These calculated values have been blurred a little, so none is exact.

Estimated barrier height for holes going from HfZrO₄ to CsCuO for the triclinic HfZrO₄ (001) [baddeleyite (001)]/CsCuO (100) interface (approximate r2SCAN+rVV10 with HSE06 band edges): -2.1 eV.
Using approximate r2SCAN+rVV10 with HSE06 band edges, we find that the barrier height for holes going from Ag₂ZnSnS₄ to TiO₂ for I-42m Ag2ZnSnS4(001) on I41/amd TiO2(112) is 3.22 eV.
Using approximate r2SCAN+rVV10 with HSE06 band edges, we find that the barrier height for holes going from Rb₂TeCl₆ to SrO₂ for the Rb₂TeCl₆ (100)/SrO₂ (001) interface is about 0.60 eV.
If you need the barrier height for holes going from AuBr to Ca₄P₂O for the AuBr (001)/Ca₄P₂O (001) interface, approximate r2SCAN+rVV10 with HSE06 band edges gives about -0.52 eV.
In the approximate r2SCAN+rVV10 with HSE06 band edges description of P-62m SrP(10-10) on P31c Ge3N4(10-10), the barrier height for holes going from SrP to Ge₃N₄ is about 2.65 eV.
Turning to P63/mmc BN(0001) on Pnnm PtO2(010), the approximate r2SCAN+rVV10 with HSE06 band edges barrier height for holes going from BN to PtO₂ amounts to 0.08 eV.
If approximate r2SCAN+rVV10 with HSE06 band edges is used for the cubic GaN (110)/NdGaO₃ (001) interface (remark: 4f levels left out), the resulting barrier height for holes going from GaN to NdGaO₃ is 1.16 eV.
Question: For Immm CsS(010) on Fd-3m Si(111), what is the barrier height for holes going from CsS to Si in approximate r2SCAN+rVV10 with HSE06 band edges? Answer: -0.77 eV.
In approximate r2SCAN+rVV10 with HSE06 band edges, the barrier height for holes going from GeS to ScTaO₄ associated with the GeS (001)/ScTaO₄ (010) interface is about 2.9 eV.
The approximate r2SCAN+rVV10 with HSE06 band edges result for the barrier height for holes going from TlSe to KAuO₂ of I4/mcm TlSe(110) on Pmmm KAuO2(011) is 1.53 eV.
The predicted barrier height for holes going from CaTiO₃ to BaSiN₂ for the CaTiO₃ (001)/BaSiN₂ (010) interface, using approximate r2SCAN+rVV10 with HSE06 band edges, is about -3.09 eV.
Applied to the Co₃O₄ (100)/NdSF (001) interface (remark: 4f levels left out), approximate r2SCAN+rVV10 with HSE06 band edges gives the barrier height for holes going from Co₃O₄ to NdSF as about 0.8 eV.
The approximate r2SCAN+rVV10 with HSE06 band edges functional places the barrier height for holes going from PtS₂ to CdS for the PtS₂ (0001)/hexagonal CdS (101̄0) interface at 0.4 eV.
The barrier height for holes going from AlN to Lu₂O₃ for the AlN (112̄0)/Lu₂O₃ (100) interface, according to approximate r2SCAN+rVV10 with HSE06 band edges, is 0.55 eV.
